Estimates, from a fitted model

# ML-estimated band gap [electronvolts]; ML-estimated atomic volume Ω [Å³ per atom]
Hf2Se5, 1.0 24.2
Hg4Bi2Br3, 1.1 30.7
HoBrO, 5.6 19.86
ZnIn1.88Ga0.12S4, 2.8 22.3
K3Nb2AsS11, 2.1 24.8
Cd4Te3, 1.0 31.2
CsCu0.98Hg0.02Br3, 1.7 31.2
C0.3N0.7, 3.9 12.53
Eu2SrS4, 1.8 23.9
ScDyBa3S6 (R-3c), 2.5 26.1
Ca2Ge0.85Si0.15, 1.1 28.3
Rb3HSe, 3.3 33.0
SiGeS4, 3.6 23.1
HfZn2Si2Ag4Se10, 2.0 23.8
Nd12SnO20, 4.9 15.79
Na0.69K0.31AsSe2, 1.9 27.2
Cs1.92DyTl0.08Cu3Te4, 1.2 30.2
KSb3P2S10 (I41/a), 2.2 25.3
Pt2Ce2O7, 1.4 12.73
Eu4Ti(SO)4, 1.2 17.55
Mo0.58W0.42S2, 2.0 17.77
Fe2NF, 1.8 10.64
Al0.6In1.4O3, 3.7 11.62
Ag5.59Ba6Sn1.41S16, 1.9 25.0
Sn2Cs2Sb8Se15, 1.0 29.9
ZnSr2AsP, 1.4 26.3
EuSm2C2S8, 2.2 21.5
La0.1Y0.9O0.7H1.6, 3.0 11.60
La2CaRbF9, 9.2 15.53
I0.92Br0.08, 1.2 42.9
PbPd2S4, 0.9 20.2
Ag3TaS3.7Se0.3, 2.5 24.9